{"compound": "SnAu₂BaS₄", "space_group": "C222₁", "system": "(011)-oriented surface, from the bulk band edges", "method": "ML-r²SCAN+rVV10", "E_vac − E_VBM [eV]": 5.47}
{"compound": "SiAs", "space_group": "C2/m", "system": "O_{As}, growth conditions most conducive to defect formation", "method": "ML-r²SCAN+rVV10 with HSE06 band edges", "remark": "further charges may be stable", "defect formation enthalpy with the Fermi energy at midgap [eV]": 2.59}
{"compound": "PbHfO3/K0.5Na0.5SbO3 on SrTiO3(001)", "method": "an ML model of a dielectric-dependent hybrid with spin–orbit coupling", "remark": "this method failed a lab check", "valence-band edge of PbHfO₃ above that of K₀.₅Na₀.₅SbO₃ [eV]": 1.52}
{"compound": "ordered Al₀.₈Ga₁.₂Ir", "space_group": "Imm2", "system": "(010)-oriented surface", "method": "an ML model of the study of adsorption in HSE06+D4 (starting from r²SCAN's structures)", "H adsorption energy (HSE06+D4) [eV]": -0.65}
{"compound": "Sn₂GaY", "space_group": "P4/mmm", "system": "single Sn ↔ Ga site swap, charge: 0", "method": "ML-r2SCAN meta-GGA", "E_f (close antisite pair) [eV]": 0.33}
{"compound": "Ru", "space_group": "P6₃/mmc", "system": "dilute Rh impurity", "method": "ML-r2SCAN meta-GGA", "solution enthalpy referenced to the pure solute element [eV]": 0.04}
{"compound": "LiSe₂", "space_group": "Pnnm", "method": "ML-r2SCAN meta-GGA", "effective mass of a hole (m*h) [m0]": 0.84}
{"compound": "a-Mg₀.₇Si₀.₃O₁.₃/GaN stack", "method": "ML-r²SCAN with hybrid band edges", "remark": "a learned potential made the glass; this method failed a lab check", "conduction-band offset ΔEc (barrier for electrons) [eV]": 2.27}